These calculated values have been blurred a little, so none is exact.

The association energy (positive means attraction) for neutral pair from neutral constituents that approximate HSE assigns to an O substitutional on N next to antisite Si on the N sublattice in β-Si3N4 (remark: the host may rearrange around O_N(0)) is 2.04 eV.
Going by approximate HSE, the interfacial segregation energy (Si bulk reference) for P substituting for Ge or Si at the Ge/Si(001) heterointerface (1.69×10¹⁴ cm⁻²) should be about 0.07 eV.
Applied to Al on a lattice site next to a F interstitial defect in diamond cubic Si, approximate HSE gives the association energy (positive means attraction) for Fermi energy at the valence band edge as 1.2 eV.
The approximate r²SCAN prediction for the maximum E_saddle among steps that move the dopant of Zn migration by the vacancy mechanism in BAs (F-43m, zinc-blende, on B's site, paired with a vacancy of B, charge -4) (remark: The guest and the vacancy have formal charges of one sign, so they may repel, and be kept together only by the definition; In r2SCAN a form with the empty site further from the guest, or the host further rearranged, lies up to 0.2 eV below the lowest compact form; The r2SCAN search in 216 sites also met a path whose top is at only about 3.1 eV) is about 1.63 eV.
Q: What is the approximate HSE trap depth Ec − Et (−1/−2) for an Al substitutional on Ge next to a Ga substitutional on Ge in tetragonal GeO2? A: about 2.64 eV.
Based on approximate HSE, the trap depth Ec − Et (−1/−3) for a P substitutional on Si next to a missing O atom in zircon-type ZrSiO4 is estimated at about 0.9 eV.
The predicted conduction band step from GeI2 to Mo0.5W0.5S2 for 1L-Mo0.5W0.5S2/1L-GeI2, using approximate r²SCAN+rVV10 with HSE06 band edges, is -0.71 eV.
For P-3m1 Sc2C(01-11) on P42/mnm SnO2(100) (remark: this method failed a lab check: a barrier's change between two metals on one substrate), the n-SBH expected from approximate r²SCAN+rVV10 with HSE06 band edges is about -0.80 eV.
For reference, the approximate HSE association energy (positive means attraction) for (v_Al-v_O)••• formed from v_Al• + v_O•• for an aluminum–oxygen divacancy in α-Al2O3 (remark: v_Al–v_O(+3) can rearrange into a lower defect; the host may rearrange around v_Al–v_O(+3); the host may rearrange around v_Al(+1); v_Al can rearrange into a lower defect) is about 1.30 eV.
Note that the approximate HSE06 + spin-orbit coupling valence band step from In0.75Al0.25P to In0.1875Al0.3125Ga0.5As for In0.1875Al0.3125Ga0.5As/InAlP (In content 75%) grown on AlAs0.625Sb0.375(001) is 0.66 eV.
We consider a-Ti0.50Si0.50/Si interface model 11 with Sn_Si in plane 3 (site 1, 4 Si in the first shell), for which the approximate r²SCAN (VASP, unrelaxed, k points: 4, spin orbit: False) shift in the Schottky barrier for electrons is 0.0 eV.
The approximate HSE06 + spin-orbit coupling result for the conduction band step from CdS to InP of CdS/InP grown on InP(110) (remark: this method failed a lab check: barrier for electrons) is about 0.35 eV.
Note that the approximate r²SCAN+rVV10 with HSE06 band edges valence band step from PbSe to CsF for the CsF(100)/PbSe(100) heterojunction is -4.0 eV.
For the Mo(110)/monolayer ZrSe3 junction (remark: the sheet didn't stay whole; this method failed a lab check: a barrier's change between two contacts, against spectra), approximate r²SCAN+rVV10 with HSE06 band edges gives the n-SBH as about -0.06 eV.
